Neural-network predictions for materials that may not exist (not first-principles results):

Task: estimate the ML-r2SCAN+U shifted to the HSE06 gap result for Mg2O4Ta in P42/m.
Answer: refractive index at 589 nm (E ⊥ c) 2.19

Task: estimate the ML-r2SCAN+rVV10 shifted to the HSE06 gap result for Rb2SeBr4Cl2 in I4/mmm.
Answer: refractive index at 589 nm (E ⊥ c) 2.55

Task: estimate the ML-r2SCAN shifted to the HSE06 gap + SOC result for Bi2CaS4 in R3m.
Answer: refractive index at 589 nm (E ⊥ c) 3.89

Q: What does ML-r2SCAN shifted to the HSE06 gap give for Ag3BS3 in R-3c?
A: The refractive index at 589 nm (E ⊥ c) is 2.72.

Task: estimate the ML-r2SCAN shifted to the HSE06 gap + SOC result for Br5Cl3Mg6Np3Pa in R-3m.
Answer: refractive index at 589 nm (E ⊥ c) 2.67

Q: What does ML-r2SCAN shifted to the HSE06 gap give for BaP4Se16SrTe2 in P3?
A: The refractive index at 589 nm (E ⊥ c) is 3.81.

Task: estimate the ML-r2SCAN+rVV10 shifted to the HSE06 gap result for AtBe6Br2N3 in P-3m1.
Answer: refractive index at 589 nm (E ⊥ c) 2.12

Q: What does ML-r2SCAN shifted to the HSE06 gap give for CuIn3Na3O8 in R-3m?
A: The refractive index at 589 nm (E ⊥ c) is 2.51.

Task: estimate the ML-r2SCAN shifted to the HSE06 gap result for Bi2Ga2O7Rb2 in P-3m1.
Answer: refractive index at 589 nm (E ⊥ c) 1.88

Q: What does ML-r2SCAN+rVV10 shifted to the HSE06 gap give for BrInTe in P3m1?
A: The refractive index at 589 nm (E ⊥ c) is 2.92.

Task: estimate the ML-r2SCAN shifted to the HSE06 gap result for BeMgO4Zn2 in I-42m.
Answer: refractive index at 589 nm (E ⊥ c) 1.84

Task: estimate the ML-r2SCAN shifted to the HSE06 gap result for NaSc6Hf2N9 in R3m.
Answer: refractive index at 589 nm (E ⊥ c) 3.19

Q: What does ML-r2SCAN shifted to the HSE06 gap give for Gd2MnZnAs2O2 in P-4m2?
A: The refractive index at 589 nm (E ⊥ c) is 3.58.

Task: estimate the ML-r2SCAN shifted to the HSE06 gap result for GeLa4OS6 in P63mc.
Answer: refractive index at 589 nm (E ⊥ c) 2.83

Q: What does ML-r2SCAN shifted to the HSE06 gap give for CF2Mg2N2 in P-3?
A: The refractive index at 589 nm (E ⊥ c) is 1.56.

Task: estimate the ML-r2SCAN shifted to the HSE06 gap result for BaCaW2O8 in I-4m2.
Answer: refractive index at 589 nm (E ⊥ c) 1.82

Q: What does ML-r2SCAN+U shifted to the HSE06 gap give for Sr6ScCr(FeO3)6 in R-3?
A: The refractive index at 589 nm (E ⊥ c) is 2.10.

Q: What does ML-r2SCAN+U+rVV10 shifted to the HSE06 gap give for I7Rb3W in P4/mbm?
A: The refractive index at 589 nm (E ⊥ c) is 2.28.

Q: What does ML-r2SCAN shifted to the HSE06 gap + SOC give for Mg4SnGe in P4/mmm?
A: The refractive index at 589 nm (E ⊥ c) is 5.06.

Q: What does ML-r2SCAN shifted to the HSE06 gap give for KO2Rh in R-3m?
A: The refractive index at 589 nm (E ⊥ c) is 2.55.

Task: estimate the ML-r2SCAN+rVV10 shifted to the HSE06 gap result for BiCl6LiNa2 in R3.
Answer: refractive index at 589 nm (E ⊥ c) 1.89

Q: What does ML-r2SCAN+rVV10 shifted to the HSE06 gap give for Ba5OSe4 in I4?
A: The refractive index at 589 nm (E ⊥ c) is 2.26.

Q: What does ML-r2SCAN shifted to the HSE06 gap give for O9Tm4Zn3 in R32?
A: The refractive index at 589 nm (E ⊥ c) is 1.93.

Task: estimate the ML-r2SCAN+U shifted to the HSE06 gap result for CoIrMoO6 in P-31c.
Answer: refractive index at 589 nm (E ⊥ c) 2.42

Q: What does ML-r2SCAN shifted to the HSE06 gap give for FeOSeSr in P63mc?
A: The refractive index at 589 nm (E ⊥ c) is 2.45.

Q: What does ML-r2SCAN shifted to the HSE06 gap give for F8HgNa2Tl in I-4m2?
A: The refractive index at 589 nm (E ⊥ c) is 1.77.

Task: estimate the ML-r2SCAN+rVV10 shifted to the HSE06 gap result for Br6Cs3I3Sb2 in P-3m1.
Answer: refractive index at 589 nm (E ⊥ c) 2.53

Q: What does ML-r2SCAN shifted to the HSE06 gap give for ScInH6O6 in P63/m?
A: The refractive index at 589 nm (E ⊥ c) is 1.67.

Q: What does ML-r2SCAN shifted to the HSE06 gap give for RaGa2SnO6 in R-3?
A: The refractive index at 589 nm (E ⊥ c) is 1.84.

Q: What does ML-r2SCAN shifted to the HSE06 gap give for Ba2CaCu2MgO6 in P4/mmm?
A: The refractive index at 589 nm (E ⊥ c) is 2.62.

Task: estimate the ML-r2SCAN shifted to the HSE06 gap result for BrK3S3Se in R3m.
Answer: refractive index at 589 nm (E ⊥ c) 2.03

Task: estimate the ML-r2SCAN+U shifted to the HSE06 gap result for Ga5La3MnO14 in P321.
Answer: refractive index at 589 nm (E ⊥ c) 2.00